According to ML-DFT (r2SCAN), a-Al$_2$O$_3$ with a Nb$_3$Ti overlayer (remark: a learned potential made the glass) has an unrelaxed work of separation of 3.23 J/m².

At the ML-r2SCAN+rVV10 level, 87.6SiO$_2$-6.2Y$_2$O$_3$-3.4P$_2$O$_5$-2.8Na$_2$O glass (mol%) (remark: a learned potential made the glass) shows a formation energy E$_f$ of -3.01 eV atom⁻¹.

At the ML-r2SCAN and HSE06 level, HILi$_2$O (Pnma, No. 62) shows a static dielectric constant of 4.87.

At the ML-r2SCAN with HSE06 band edges level, ZnO(10$\bar{1}$0) with a ZrGa$_2$ overlayer (remark: this method failed a lab check) shows an E$_c$ − E$_F$ at the interface of -0.37 eV.

According to ML-r2SCAN+U, the Ba$_2$O$_5$S (001) surface (C2/m, No. 12) has a valence band maximum below the vacuum level of 5.24 eV.

According to ML-DFT (r2SCAN), Ag$_3$Be$_{22}$Mg$_2$Pd$_3$W (F$\bar{4}$3m, No. 216) has an ω$_p$ of 2.92 eV.

At the ML-hybrid DFT (HSE06) level, a $\mathrm{F_{S}}$ center in ordered ZnTe$_{0.8}$S$_{0.2}$ (Imm2, No. 44) (remark: further charges may be stable) shows a transition level ε(0/-1) measured from the VBM of 1.27 eV.

According to ML-r2SCAN+rVV10 with HSE06 band edges, orthorhombic BaSiO$_3$(001) contacted by cubic YIr$_2$(100) (remark: this method failed a lab check) has an E$_c$ − E$_F$ at the interface of 1.59 eV.

According to ML-r2SCAN+rVV10, F-43m BN(100) on I-42d CuInTe2(001) (remark: this method failed a lab check) has a work of separation W$_{sep}$ of 1.20 J/m².

At the ML-r2SCAN with HSE06 band edges level, a $\mathrm{Cr_{Ge}}$ center in ordered Sn$_{0.5}$Ge$_{0.5}$O$_2$ (I4$_1$md, No. 109) (remark: further charges may be stable) shows a transition level ε(+1/0) measured from the VBM of 1.06 eV.

At the ML-r2SCAN+rVV10 with HSE06 band edges level, Fm-3m AgBr(100) on P-4m2 AlInP2(100) [zincblende (110)] shows a valence-band offset (AgBr minus AlInP$_2$) of -0.66 eV.

According to an ML model of a dielectric-dependent hybrid + spin-orbit coupling, CaHf0.75Sn0.25O3/SrZr0.5Sn0.5O3 on KTaO3(001) (remark: this method failed a lab check) has a valence-band offset (CaHf$_{0.75}$Sn$_{0.25}$O$_3$ minus SrZr$_{0.5}$Sn$_{0.5}$O$_3$) of 0.16 eV.